bcc Cs(100) deposited on high-temperature BaSiO3(001) was studied in ML-r²SCAN+rVV10 (remark: this method failed a lab check), where its work of separation per unit area equals 0.29 J/m².
Within ML-r2SCAN, Fr2ScSbO4 [P-3] is found to have a ΔEf of -2.28 eV per atom.
glassy Si0.77Al0.23O1.44N0.3 was studied in an ML model of a learned potential, where its density equals 2.48 g cm⁻³.
CaCoNiAgF10 [Cc] was studied in ML-r2SCAN, where its ΔEf equals -2.32 eV per atom.
AgNa2AsO4 [I4/mcm] was studied in ML-r²SCAN+rVV10, where its predicted band-gap energy equals 1.59 eV.
glassy Hf0.44Ge0.41La0.15O0.77N0.77 was studied in ML-r²SCAN+rVV10 (remark: a learned potential made the glass), where its formation energy equals -2.04 eV per atom.
Within ML-r²SCAN+rVV10, AgCuHgSiSe4 [I-4] (remark: without LO-TO splitting) is found to have a maximum zone-center phonon frequency (no LO-TO splitting) of 407 cm-1.
Within ML-HSE06, the (110) surface of Mg2BeO3 [Imm2] (from the bulk band edges) is found to have a VBM depth below vacuum of 6.45 eV.